Machine-learning estimates, not calculations

Formula & Theory & Remark & Work of separation [J/m²] \\
\hline
I4/mcm TiSb2(112) on P-3m1 Er2O2Se(0001) & ML-r²SCAN+rVV10 & this method failed a lab check: work of separation & 0.98 \\
I$\bar{4}$2d AgGaSe$_2$ (110) deposited on P4/nmm NaMgAs (101) & ML-r²SCAN+rVV10 & - & 0.56 \\
P4/mmm TaRu (110) deposited on P4$_2$/mnm IrO$_2$ (101) & ML-r²SCAN+rVV10 & - & 5.14 \\
Pnnm RuAs$_2$ (101) deposited on Pm$\bar{3}$m CsHgF$_3$ (100) & ML-r²SCAN+rVV10 & - & 1.53 \\
P3$_1$21 GeO$_2$ (01$\bar{1}$1) deposited on Pna2$_1$ BeSiN$_2$ (010) & ML-r²SCAN+rVV10 & - & 1.56 \\
Ir(001) on CeO2(110) (fluorite structure) & ML-r²SCAN+rVV10 & this method failed a lab check: a work of adhesion's change between two substrates & 2.07 \\
Pnma IrGe(011) on Pm-3m TbHg(100) & ML-r²SCAN+rVV10 & - & 3.52 \\
Pnma Cd$_2$GeAs$_4$ (001) deposited on R$\bar{3}$m BaNiF$_6$ (10$\bar{1}$0) & ML-r²SCAN+rVV10 & - & 0.87 \\
Pm-3m LaZn(100) on P63/mmc Er(0001) & ML-r²SCAN+rVV10 & - & 2.45 \\
Pm$\bar{3}$m YPd$_3$ (111) deposited on P4/mmm PdHg (110) & ML-r²SCAN+rVV10 & - & 2.56 \\
Cmcm Sr2Ta2O7(010) on Pm-3m Rb3AuO(110) & ML-r²SCAN+rVV10 & - & 0.53 \\
P6$_3$/mmc Ta$_3$AlC$_2$ (0001) deposited on P$\bar{3}$m1 PtSe$_2$ (0001) & ML-r²SCAN+rVV10 & - & 2.33 \\
P4/mmm PdHg(101) on I4/m Hf5Te4(110) & ML-r²SCAN+rVV10 & - & 1.46 \\
Pm$\bar{3}$n Nb$_3$Ge (100) deposited on P$\bar{6}$2m TaN (10$\bar{1}$1) & ML-r²SCAN+rVV10 & - & 3.87 \\
I4/mcm Mo$_5$Si$_3$ (100) deposited on Im$\bar{3}$m V (110) & ML-r²SCAN+rVV10 & - & 5.09 \\
Pt (001) coating on MgCO$_3$ (10$\bar{1}$4) & ML-r²SCAN+rVV10 & this method failed a lab check: a work of adhesion's change between two substrates & 0.61 \\
R$\bar{3}$m B$_6$As (01$\bar{1}$2) deposited on Fm$\bar{3}$m Be$_2$C (111) & ML-r²SCAN+rVV10 & - & 2.03 \\
R$\bar{3}$c Ti$_2$O$_3$ (01$\bar{1}$2) deposited on C2/m TaSb$_2$ (20$\bar{1}$) & ML-r²SCAN+rVV10 & - & 1.42 \\
R-3 CaSnF6(01-12) on Pnma SrCaSn(001) & ML-r²SCAN+rVV10 & - & 1.78 \\
Fm-3m TaN(100) on Fm-3m ThGe(100) & ML-r²SCAN+rVV10 & - & 2.16 \\
Be (0001) coating on CaCO$_3$ (10$\bar{1}$4) & ML-r²SCAN+rVV10 & this method failed a lab check: a work of adhesion's change between two substrates & 0.68 \\
Fm$\bar{3}$m K$_2$SiF$_6$ (110) deposited on Pnma SrTa$_2$O$_6$ (100) & ML-r²SCAN+rVV10 & - & 0.67 \\
I4$_1$md NbAs (001) deposited on Fm$\bar{3}$m KBr (100) & ML-r²SCAN+rVV10 & this method failed a lab check: work of separation & 0.61 \\
Pnma SnS (100) deposited on P$\bar{3}$m1 Ag$_2$BaS$_2$ (10$\bar{1}$1) & ML-r²SCAN+rVV10 & - & 0.46 \\
P6$_3$/mmc Ru (10$\bar{1}$1) deposited on Pm$\bar{3}$m ScAl$_3$ (100) & ML-r²SCAN+rVV10 & - & 4.47 \\
I4/mmm TiGa$_3$ (112) deposited on I4/mmm CaO$_2$ (001) & ML-r²SCAN+rVV10 & this method failed a lab check: work of separation & 4.7 \\
Fd$\bar{3}$m LuRh$_2$ (110) deposited on I4/mmm Ba$_2$ZrO$_4$ (110) & ML-r²SCAN+rVV10 & this method failed a lab check: work of separation & 1.58 \\
Pnma NiGe (001) deposited on Pnma Pt$_2$Ge$_3$ (001) & ML-r²SCAN+rVV10 & - & 3.11 \\
Cmmm BiTi$_8$O$_7$ (010) deposited on I$\bar{4}$2d CuPN$_2$ (100) & ML-r²SCAN+rVV10 & this method failed a lab check: work of separation & 2.54 \\
Cmc21 Bi2SiO5(100) on P2/c YTaO4(001) & ML-r²SCAN+rVV10 & - & 2.09 \\
P6/mmm LaGa2(10-11) on Fm-3m Au(110) & ML-r²SCAN+rVV10 & - & 2.62 \\
I4/mcm Co$_2$B (110) deposited on P6$_3$/mmc PtSb (10$\bar{1}$0) & ML-r²SCAN+rVV10 & - & 3.08 \\